AgHg2InS4 (Cm)
functional: ML-r²SCAN+rVV10
remark: without LO-TO splitting
highest Γ-point phonon frequency: 332 cm-1

Hf₃ZrO (Pm3̄m)
functional: ML-r²SCAN
remark: without LO-TO splitting
highest Γ-point phonon frequency: 370 cm-1

Ba(BrO₃)₂ (Fdd2)
functional: ML-r²SCANh
remark: without LO-TO splitting
highest Γ-point phonon frequency: 865 cm-1

Ba2Cu2US5 (C2/m)
functional: ML-r²SCAN
remark: without LO-TO splitting
highest Γ-point phonon frequency: 324 cm-1